Estimates from a network trained on simulations for real and hypothetical materials (not first-principles results)

## Zn$_{2}$CrTe$_{4}$ (I$\bar{4}$2m)
ML-r²SCAN+rVV10 results
elastic constant (C11): 47 GPa